These calculated values have been blurred a little, so none is exact

{"formula": "monoclinic HfO2", "sg": "P21/c", "case": "Si on Hf's site next to interstitial O", "xc": "approximate DFT-HSE06", "complex binding energy (neutral pair from neutral constituents, positive = bound) [eV]": 1}